{"formula": "CaMn2As2", "sg": "I4/mmm, tetragonal", "case": "neutral V_As, under arsenic-rich conditions", "xc": "ML-DFT (r2SCAN)", "unrelaxed formation energy [eV]": 3.27}
{"formula": "Zr3AlGa2Cu3", "sg": "Pm, monoclinic", "xc": "ML-DFT (r2SCAN)", "cohesive energy with spin-orbit coupling [eV/atom]": 4.70}